ML-r²SCAN+rVV10 gives BaAg5Te4 (Immm) a plasma frequency of 2.23 eV. ML-r²SCAN predicts that Ca2Mn3Ge5 (Ibam) has a plasma frequency of 2.15 eV. ML-r²SCAN+rVV10 gives V7Se8 (P-3m1) a plasma frequency of 0.67 eV. ML-r²SCAN gives CaMgNi2Sn2 (P4/mmm) a plasma frequency of 4.71 eV. ML-r²SCAN gives CrMn2GeN (I4/mcm) a plasma frequency of 2.93 eV. ML-r²SCAN gives Tb4Hf3Mn21InAg7 (P4/mmm) a plasma frequency of 2.03 eV. ML-r²SCAN predicts that Hf2VCo3Pt15Rh9 (P-4m2) has a plasma frequency of 3.76 eV. ML-r²SCAN gives Mg7V2Ni44Ge22 (P-3) a plasma frequency of 1.83 eV. ML-r²SCAN predicts that ZrV2Mn3 (P4/mmm) has a plasma frequency of 4.12 eV. ML-r²SCAN+rVV10 predicts that La2RuTe (R-3m) has a plasma frequency of 1.73 eV. ML-r²SCAN gives LaZr3Al7IrRh (R-3m) a plasma frequency of 2.80 eV. ML-r²SCAN predicts that YMg2Pd4Al (R-3m) has a plasma frequency of 5.59 eV. ML-r²SCAN gives Nb4Ga3IrW (P4/mmm) a plasma frequency of 3.78 eV. ML-r²SCAN, from the Fermi surface gives MoCo5In4 (P4/mmm) a mean plasma frequency of 3.02 eV. ML-r²SCAN gives SrMgAg2 (R-3m) a plasma frequency of 5.72 eV. ML-r²SCAN gives MgSi2Sn (P63/mmc) a plasma frequency of 5.14 eV.